Crystal & Symmetry & Method & Estimated smallest direct gap including spin–orbit coupling (SOC) [eV] \\
\hline
Ba6(BAs4O16)(AsO4) & P1 & ML-HSE06 & 5.68 \\